Output of a DFT surrogate for materials that may not exist (not first-principles results).

ML-hybrid DFT (HSE06) predicts that a (0 1 0) slab of Cu2Ta8O21 [C2/m, no. 12] (from the bulk band edges) has an ionization potential (IP) of 6.71 eV. ML-DFT (r2SCAN) gives the (10-14) surface of Ca2CuTeO6 [R-3] a surface energy σ of 1.08 J m⁻². ML-DFT (r2SCAN) gives the (010) surface of Sr4P2O [P21/c] an ionization potential (IP) of 2.44 eV. ML-r2SCAN+rVV10 predicts that NiB(010) on top of PrSi3(010) [Cmcm] (remark: this method failed a lab check) has a work of separation of 2.69 J m⁻². ML-DFT (r2SCAN) gives ScAl3C3 [P63/mmc] a static dielectric constant ε0 of 78. ML-hybrid DFT (HSE06) predicts that Ba4Ca3CuW8O24 [Fm-3m, no. 225] has an estimated energy gap of 0.10 eV. ML-GW (G₀W₀@r2SCAN) gives LiVO2 [P4/mmm, no. 123] an estimated energy gap of 1.12 eV. ML-r2SCAN+rVV10 with HSE06 band edges gives Cu(111) on Si-ended La2SiO5(010) (X1 oxyorthosilicate structure) an n-SBH of 2.31 eV. ML-r2SCAN with HSE06 band edges gives YNi3 on Si(110) (remark: this method failed a lab check) an n-SBH of 0.42 eV. ML-r2SCAN+U gives Cu2Ta3NbO11 [Cc] a hole effective mass of 6.7 m_0. ML-r2SCAN, quasi-harmonic to first order gives Sc2TiWAl3 [P6mm, no. 183] a r²SCAN orientation-averaged coefficient of linear thermal expansion at room temperature of 8.6 ×10⁻⁶ K⁻¹. ML-hybrid DFT (HSE06) predicts that ScWN3 [C2/c, no. 15] has an estimated energy gap of 3.03 eV.